{"compound": "triclinic Ni4O(SeO3)3", "space_group": "P-1", "method": "ML-hybrid DFT (HSE06)", "electronic permittivity": 3.6}